| compound | symmetry | system | theory | remark | result |
|---|---|---|---|---|---|
| VRh3 contact on ZnO (0001) | - | - | ML-r²SCAN with HSE06 band edges | this method failed a lab check | electron injection barrier -0.41 eV |
| amorphous Al73Y18Si9 oxide | - | - | ML-r²SCAN+rVV10 | a learned potential made the glass | material density 3.51 g/cm^3 |
| Nb2Cs3SbSe6F6 | P2/c | - | ML-r²SCAN | - | shear modulus G 7.7 GPa |
| Pd24Mn4ZrHf3 | Fm-3m | (311) surface plane | ML-RPBE | - | Ead of S using RPBE -1.91 eV |